ML estimates for possibly hypothetical materials (not simulated directly):

ML-r²SCAN with HSE06's shift run on Sb₀.₄Se₀.₃₁Ge₀.₂₉ glass (remark: a learned potential made the glass; this method failed a lab check) finished: predicted optical gap E_opt from Tauc extrapolation = 0.41 eV
ML-r²SCAN with HSE06's shift run on titanium boron oxynitride glass (Ti₀.₉₅B₀.₀₅O₀.₁₇₉N₁.₁₉₇) (remark: a learned potential made the glass; this method failed a lab check) finished: predicted optical gap E_opt from Tauc extrapolation = 2.79 eV
ML-r²SCAN with HSE06's shift run on Zr₀.₈₄La₀.₁Si₀.₀₆Ox glass (remark: a learned potential made the glass; this method failed a lab check) finished: predicted optical gap E_opt from Tauc extrapolation = 5.17 eV
ML-r²SCAN with HSE06's shift run on W₀.₄₁In₀.₃₂Sn₀.₂Ga₀.₀₇O₂.₂₁ glass (remark: a learned potential made the glass; this method failed a lab check) finished: predicted optical gap E_opt from Tauc extrapolation = 3.85 eV